# Output of a DFT surrogate (not calculations)

Calculations on YSe (100) on a TaTe2 (20-1) substrate with ML-r2SCAN+rVV10 yield a minimum atom–atom distance between film and substrate of 3.0 Å. With ML-r2SCAN+rVV10, we obtain for c-BN (110) on a MgMoN2 (0001) substrate a minimum atom–atom distance between film and substrate of 2.2 Å.